All results below come from a machine-learned surrogate that estimates what the named method would give; none is a calculation or measurement. Some random noise has been added.

According to surrogate HSE06, the association energy (neutral defects, isolated defects minus complex) for the B_Al-Zr_i complex in alpha-aluminium oxide (R-3c, No. 167) equals 4.4 eV.
The short answer is that the surrogate HSE06 binding energy of the complex (neutral pair from neutral constituents, positive means attraction) for a Co_i-Zr_i pair in α-stannous oxide (P4/nmm, No. 129) is 0.9 eV.
Applied to a defect pair of bromine replacing tellurium and oxygen at an interstitial site in zinc-blende CdTe, surrogate HSE06 gives the complex binding energy (neutral defects, positive means attraction) as about 1.26 eV.
The predicted binding energy (positive if they attract) (between neutral defects) for a vacancy–Al defect pair (V$_\text{As}$–Al$_\text{i}$) in AlAs, using surrogate HSE06, is 2.8 eV.
Question: For the Cl_O–Cl_O center in cubic Cu2O (Pn-3m, cubic), what is the binding energy (positive if they attract) (between neutral defects) in surrogate HSE06? Answer: 1.0 eV.
The binding energy for neutral defects (isolated defects minus complex) that surrogate HSE06 assigns to B on Si's site next to interstitial Sc in 4H-SiC (P63mc) is 4.4 eV.
For the Ba-P pair (Ba_Ca–P_F) in fluorite calcium difluoride, the surrogate HSE06 binding energy (positive if they attract) (between neutral defects) is about 0.2 eV.
For a vacancy of N next to interstitial Mo in BN (F-43m), the E$_b$ (neutral defects, isolated defects minus complex) expected from surrogate HSE06 is 7.8 eV.
What does surrogate HSE06 give for the binding energy of the complex (neutral defects, energy cost of separating the pair) of an As vacancy adjacent to Ga on the Al site in zinc-blende AlAs? 0.63 eV.
As for a Mn interstitial next to a vacant N site in wurtzite gallium nitride (P63mc), the binding energy (positive if they attract) (between neutral defects) with surrogate HSE06 comes out at 2.7 eV.
The surrogate HSE06 binding energy (positive if they attract) (between neutral defects) for a pair made of a vacancy on the O sublattice and a Bi atom occupying an O lattice site in α-quartz GeO₂ (P3₁21) is 2.2 eV.
The value we adopt for the surrogate HSE06 binding energy Eb for neutral defects (positive = bound) of an Y–C defect pair (Y_{Hf}–C_{O}) in zircon-type HfSiO₄ is 1.0 eV.
Estimated binding energy Eb for neutral pair from neutral constituents (positive = bound) for the (Agᵢ + Sr_Cu) complex in copper oxide Cu₂O (Pn3̄m) (surrogate HSE06): about 0.9 eV.
In this work, the pair binding energy for neutral pair from neutral constituents (positive = bound) for Ru_Ti–B_i in rutile TiO2 (No. 136) at the surrogate HSE06 level is 3.31 eV.
For a system consisting of Si replacing P complexed with Pt at an interstitial site (Si_P–Pt_i) in indium phosphide, the surrogate HSE06 binding energy (positive if they attract) (between neutral defects) is 1.2 eV.
The table lists the surrogate HSE06 pairing energy (neutral pair from neutral constituents, energy released on pairing) for the (Ge_Si + C_O) complex in quartz (SiO2) (P3221, #154) as 0.5 eV.
For Au(Zn)-Br(O) in B4 zinc oxide, the surrogate HSE06 binding energy (positive if they attract) (between neutral defects) is about 2.8 eV.
This section concerns platinum at the silicon position adjacent to a nitrogen-site vacancy in β-Si3N4 (P63/m, no. 176), whose binding energy for neutral defects (isolated defects minus complex) in surrogate HSE06 is 6.5 eV.
